Approximate values from a learned model (not calculations).

With ML-r2SCAN meta-GGA, we obtain for rhombohedral Ti2FeCr2 [R-3m] an E_coh with spin-orbit coupling of 4.14 eV atom⁻¹.
With ML-r2SCAN meta-GGA, we obtain for tetragonal TiPd5Rh [P4/mmm] an interband ε2 at 3 eV of 19.2.
Calculations on triclinic Sc22Ni3Ge2Pd17 [P-1] with ML-r2SCAN meta-GGA yield a wavelength of the reflectance dip of 446 nm.
With ML-r2SCAN meta-GGA, we obtain for Hf9Zr15CoN22 [P-4m2] a reflectance (λ = 550 nm) of 67.8 %.